compound  symmetry  system  functional  remark  result
Al2 Ba6 Se9  I4/m, tetragonal  neutral Se-site vacancy (V(Se)), Se-rich  ML-r2SCAN+rVV10  -  energy of formation 3.76 eV
Nb3In contact on GaN(0001)  -  -  ML-r2SCAN with HSE06 band edges  this method failed a lab check  n-type Schottky barrier height 0.65 eV